Machine-learning estimates, not calculations

We ran ML-estimated r2SCAN+rVV10 on P4/nmm CaHCl (001) with a Pnma Ir$_2$Si (100) overlayer (remark: this method failed a lab check: work of separation) and found that its work of separation is 0.6 J/m².
We ran ML-estimated r2SCAN+rVV10 on I4/mcm RbN$_3$ (001) with a Cmcm NiB (010) overlayer (remark: this method failed a lab check: work of separation) and found that its work of separation is 0.5 J/m².
When P$\bar{3}$m1 La$_2$O$_3$ (0001) with a R$\bar{3}$m Sr$_2$NI (0001) overlayer is calculated with ML-estimated r2SCAN+rVV10, the work of separation is 0.25 J/m².
We ran ML-estimated r2SCAN+rVV10 on F$\bar{4}$3m InSb (110) with a F$\bar{4}$3m GaN (100) overlayer and found that its work of separation is 2.29 J/m².